Surrogate-model predictions

| Compound | Method | Remark | Separation work [J/m2] |
|---|---|---|---|
| orthorhombic Ba₂ZnAs₂(010) covered by CsCl-type YbPd(110) | surrogate r2SCAN+rVV10 | this method failed a lab check: work of separation | 1.02 |